# A fitted model's guesses (not simulated directly)

Compound; Theory; Remark; Work of separation W_sep [J m⁻²]
P4/mmm FePd(001) on P42/nmc ZrO2(001); ML-r2SCAN+rVV10; this method failed a lab check; 1.90
C2/c Nb2O5(001) on R-3m Sr3V2O8(01-12); ML-r2SCAN+rVV10; this method failed a lab check; 1.16
BaMoO4(001)/Sr3SnO(110) interface; ML-r2SCAN+rVV10; this method failed a lab check; 0.78
Na(100)/GeO2(01-11) (P3221) interface; ML-r2SCAN+rVV10; this method failed a lab check; 2.37
ScNi2(100)/ZnV2O6(10-1) interface; ML-r2SCAN+rVV10; this method failed a lab check; 3.19
Pt(100)/TlPbI3(100) (Pm-3m) interface; ML-r2SCAN+rVV10; this method failed a lab check; 1.52
AuSn4(010)/YN(100) interface; ML-r2SCAN+rVV10; this method failed a lab check; 1.04
F-43m AlAs(110) on Fm-3m BaTe(100), fit 2; ML-r2SCAN+rVV10; this method failed a lab check; 0.34